Machine-learning estimates, not calculations

Q: What does ML-estimated r2SCAN+rVV10 give for Ta(110)/Bi3Se4(0001)?
A: The work of separation W_sep is 3.32 J/m².